Within ML-r2SCAN+rVV10 with HSE06 band edges, monolayer PtSe2 on Sn(100) (remark: this method failed a lab check) is found to have an electron barrier of 0.71 eV. monolayer TiS3 on Cu(111) was studied in ML-r2SCAN+rVV10 with HSE06 band edges (remark: this method failed a lab check), where its electron barrier equals 0.19 eV. Within ML-r2SCAN+rVV10 with HSE06 band edges, monolayer Bi2Te3 on Ag(100) (remark: this method failed a lab check) is found to have an electron barrier of -0.81 eV. 1L PdSe$_{2}$ in contact with TiSe$_{2}$ was studied in ML-r2SCAN+rVV10 with HSE06 band edges (remark: this method failed a lab check), where its electron barrier equals 1.61 eV. 1L GaSe in contact with Cu$_{3}$Au(111) was studied in ML-r2SCAN+rVV10 with HSE06 band edges (remark: this method failed a lab check), where its electron barrier equals 0.77 eV. Within ML-r2SCAN+rVV10 with HSE06 band edges, 1L ZrNCl in contact with TaN(110) (remark: this method failed a lab check) is found to have an electron barrier of -0.21 eV. 1L GaTe in contact with Cd(10$\bar{1}$0) was studied in ML-r2SCAN+rVV10 with HSE06 band edges (remark: this method failed a lab check), where its electron barrier equals 0.53 eV. monolayer SnSe on Pt(110) was studied in ML-r2SCAN+rVV10 with HSE06 band edges (remark: this method failed a lab check), where its electron barrier equals 0.68 eV. Within ML-r2SCAN+rVV10 with HSE06 band edges, monolayer SnS2 on Ag(100) (remark: this method failed a lab check) is found to have an electron barrier of 0.15 eV. Within ML-r2SCAN+rVV10 with HSE06 band edges, 1L phosphorene in contact with Cd(10$\bar{1}$0) (remark: this method failed a lab check) is found to have an electron barrier of 0.32 eV. Within ML-r2SCAN+rVV10 with HSE06 band edges, 1L HfSe$_{2}$ in contact with TiSe$_{2}$ (remark: this method failed a lab check) is found to have an electron barrier of 0.66 eV. Within ML-r2SCAN+rVV10 with HSE06 band edges, monolayer α-In2Se3 (octahedral In down) on 1T-TaS2 (remark: this method failed a lab check) is found to have an electron barrier of 0.01 eV.